Every entry in this file is a machine-learned estimate of what the listed functional would return, not a calculated or measured result. Some random noise has been added.

The predicted neutral-pair binding energy for an interstitial S atom immediately neighbouring F occupying one Ge site in Ge (Fd-3m), using ML-HSE06, is 2.56 eV.
The ML-HSE06 value of the pair binding strength (energy by which the neutral pair lies below its separate neutral constituents) for substitutional Zr on the Si site in the first coordination shell of a single Be atom replacing Si in Si (Fd-3m) is 1.97 eV.
Density functional theory with ML-HSE06 puts the capture energy (drop in energy on adding one neutral interstitial to the neutral cluster) for an extra Na atom between lattice sites attached to a complex of one vacancy and two Mg on adjoining lattice sites in Ge at 1.89 eV.
The table lists the ML-HSE06 cluster binding energy (isolated neutral vacancy and dopants minus the neutral cluster) for a monovacancy with one Sb and two N substituted in its first shell in silicon as 6.7 eV.
